Approximate values: calculated results with some random noise added.

As for a complex of a B dopant on an Al site and a Zr dopant on an Al site (BAl–ZrAl) in wurtzite aluminium nitride (remark: some electrons of B_Al–Zr_Al(-2) may be the host's own), the (-/2-) defect level below the bottom of the conduction band with approximate HSE06 hybrid DFT comes out at about 0.20 eV.
For a complex of a B dopant on a Ga site and an In dopant on a Ga site (BGa–InGa) in wurtzite gallium mononitride (P6_3mc, No. 186), the donor ionization energy (+/0) expected from approximate HSE06 hybrid DFT is about 3.24 eV.
For the (4+/3+) defect level below the bottom of the conduction band of a complex of a vacant O site and a vacant O site (VO–VO) in anatase (titanium(IV) oxide) (remark: the host may rearrange around v_O–v_O(+3); at or just beyond a band edge in HSE06), approximate HSE06 hybrid DFT yields about 0.14 eV.
The entry for a complex of a Mn dopant on a Ga site and H in an interstitial position (Mn_{Ga}–H_{i}) in wurtzite gallium mononitride (P6_3mc, No. 186) records the approximate HSE06 hybrid DFT (2+/+) defect level below the bottom of the conduction band as 3.0 eV.
